Machine-learning estimates, not calculations

3C-SiC, Au substituting Si and migrating via a Si vacancy, q = -1
functional: surrogate HSE06
migration enthalpy: 4.6 eV